These calculated values have been blurred a little, so none is exact

approximate HSE06 run on 4H-silicon carbide (space group P63mc, #186), Al-Mg pair (Al_Si–Mg_Si) finished: complex binding energy for (Al_Si-Mg_Si)^2- from Al_Si^- + Mg_Si^- (isolated defects minus complex) = -0.16 eV
approximate HSE06 run on monoclinic HfO2 (space group P21/c), vacancy of Hf next to interstitial Li (remark: the host may rearrange around v_Hf–Li_i(+1)) finished: charge-state transition level (+/-) under the CBM = 4.12 eV
approximate HSE06 run on monoclinic gallium oxide, Cl-N pair (Cl_O–N_O) (remark: Cl_O–N_O(+4) may not be converged) finished: charge-state transition level (4+/2+) referenced to the VBM = 0.54 eV
approximate HSE06 run on zinc-blende gallium phosphide (space group F-43m, #216), S-vacancy pair (S_P–V_Ga) (remark: v_Ga can rearrange into a lower defect) finished: complex binding energy for (S_P-V_Ga)^0 from S_P^+ + V_Ga^- (isolated defects minus complex) = 1.07 eV
approximate HSE06 run on Si2N2O (space group Cmc21), B on Si's site next to C on N's site (remark: B_Si–C_N can rearrange into a lower defect) finished: charge-state transition level (-/2-) referenced to the VBM = 4.12 eV
approximate HSE06 run on quartz (silica) (space group P3221, #154), B-Na pair (B_Si–Na_i) finished: complex binding energy for p-type limit, E_F = E_v (isolated defects minus complex) = 0.42 eV
approximate r2SCAN run on zinc-blende aluminum arsenide, diffusion of the P_As-V_As complex, 1+ charge state (remark: The lowest form's or the saddle's largest moves, in the smaller cell and then in HSE06, add up to over 0.8 Å, so HSE06's value is less sure) finished: 3D migration barrier = 2.48 eV
approximate HSE06 run on beta-Si3N4 (space group P63/m), Mg on Si's site next to Si on N's site finished: charge-state transition level (0/-) referenced to the VBM = 3.5 eV
approximate HSE06 run on wurtzite AlN (space group P63mc), Ge on Al's site next to a vacancy of Al finished: charge-state transition level (0/-) referenced to the VBM = 2.8 eV
approximate HSE06 run on baddeleyite (zirconia), C-Y pair (C_O–Y_Zr) finished: complex binding energy for n-type limit, E_F = E_c (isolated defects minus complex) = -0.34 eV
approximate HSE06 run on ordered Hf0.5Zr0.5O2 (space group Pc, #7), substitutional W on the Hf site (W_Hf), long-range-ordered alloy finished: charge-state transition level (0/-) referenced to the VBM = 5.1 eV
approximate HSE06 run on cubic yttrium oxide (space group Ia-3, #206), Zr-O pair (Zr_Y–O_i) finished: complex binding energy for (Zr_Y-O_i)^- from Zr_Y^+ + O_i^2- (isolated defects minus complex) = 0.58 eV
approximate HSE06 run on 2H-tungsten disulfide, C-Ta pair (C_S–Ta_W) finished: complex binding energy for neutral pair from neutral constituents (isolated defects minus complex) = 0.05 eV
approximate HSE06 run on hexagonal La2O3 (space group P-3m1), Ge on La's site next to Ge on La's site (remark: some electrons of Ge_La–Ge_La(-4) may be the host's own; Ge_La–Ge_La(-4) may not be converged; the host may rearrange around Ge_La–Ge_La(-4)) finished: complex binding energy for (Ge_La-Ge_La)^4- from Ge_La^3- + Ge_La^- (isolated defects minus complex) = -0.08 eV
approximate r2SCAN run on zinc-blende boron nitride, Sb interstitial migration, 3+ charge state (remark: r2SCAN's barrier changed by -0.38 eV from the smaller supercell to the larger, so it may not be converged in the cell's size) finished: 3D migration barrier = 6.32 eV
approximate HSE06 run on zinc-blende cadmium telluride, As-vacancy pair (As_Te–V_Te) finished: complex binding energy for (As_Te-V_Te)^+ from As_Te^- + V_Te^2+ (isolated defects minus complex) = 0.31 eV
approximate HSE06 run on wurtzite GaN (space group P63mc), C on N's site finished: charge-state transition level (0/-) referenced to the VBM = 0.46 eV
approximate HSE06 run on corundum alumina, La interstitial migration, 3+ charge state (remark: r2SCAN's barrier changed by -0.49 eV from the smaller supercell to the larger, so it may not be converged in the cell's size; In r2SCAN a form with the displaced host atom further from the guest, or the host further rearranged, lies up to 0.6 eV below the lowest compact form) finished: 3D migration barrier = 5.12 eV
approximate r2SCAN run on rock-salt magnesium oxide, diffusion of the Cl_O-V_O complex, 3+ charge state finished: 3D migration barrier = 2.53 eV
approximate HSE06 run on 2H-molybdenum disulfide, Ti-vacancy pair (Ti_Mo–V_Mo) finished: charge-state transition level (0/-) referenced to the VBM = -0.39 eV
approximate HSE06 run on C (carbon) (space group Fd-3m, #227), Ge-Si pair (Ge_C–Si_C) finished: charge-state transition level (+/0) under the CBM = 5.04 eV
approximate HSE06 run on α-quartz germanium dioxide (space group P3121, #152), Y-H pair (Y_Ge–H_i) (remark: the host may rearrange around Y_Ge–H_i(+2); Y_Ge can rearrange into a lower defect; the host may rearrange around Y_Ge(+2); a lower state of Y_Ge(+2) may be missing) finished: complex binding energy for Fermi level at the host's own trapped hole's level (isolated defects minus complex) = 0.63 eV
approximate r2SCAN run on fluorite-type calcium fluoride, Ru interstitial migration, 1+ charge state, unpaired electrons: 3 (remark: 1 of the search's elastic bands or relaxations gave no result, which could hide a lower path; r2SCAN's barrier changed by -0.36 eV from the smaller supercell to the larger, so it may not be converged in the cell's size) finished: 3D migration barrier = 2.59 eV
approximate HSE06 run on cubic ceria, Sc-vacancy pair (Sc_Ce–V_O) (remark: a lower state of Sc_Ce–v_O(0) may be missing; a lower state of v_O(+1) may be missing) finished: complex binding energy for (Sc_Ce-V_O)^0 from Sc_Ce^- + V_O^+ (isolated defects minus complex) = 0.6 eV
approximate HSE06 run on zinc-blende GaAs (space group F-43m), Si on As's site next to interstitial H finished: complex binding energy for neutral pair from neutral constituents (isolated defects minus complex) = 2.66 eV
approximate HSE06 run on diamond cubic Si (space group Fd-3m), As on Si's site next to Pt on Si's site finished: complex binding energy for (As_Si-Pt_Si)^- from As_Si^+ + Pt_Si^- + e⁻ (isolated defects minus complex) = 1.14 eV
approximate HSE06 run on bixbyite indium oxide, Mg-Ti pair (Mg_In–Ti_In) finished: complex binding energy for (Mg_In-Ti_In)^+ from Mg_In^0 + Ti_In^+ (isolated defects minus complex) = 0.37 eV
approximate r2SCAN run on LaAlO3 (space group R-3c), Cl migration by the interstitial mechanism, rhombohedral, charge -1 (remark: The lowest form's or the saddle's largest moves, in the smaller cell and then in HSE06, add up to over 0.8 Å, so HSE06's value is less sure) finished: 3D migration barrier = 1.18 eV
approximate HSE06 run on zircon-type hafnium silicate, F-H pair (F_O–H_i) finished: complex binding energy for (F_O-H_i)^0 from F_O^+ + H_i^- (isolated defects minus complex) = 1.63 eV
approximate HSE06 run on zinc-blende ZnTe, P-vacancy pair (P_Te–V_Te) (remark: the host may rearrange around P_Te–v_Te(-1); P_Te–v_Te can rearrange into a lower defect) finished: charge-state transition level (+/-) referenced to the VBM = 2.09 eV
approximate r2SCAN run on fcc nickel, C interstitial migration finished: 3D migration barrier = 1.21 eV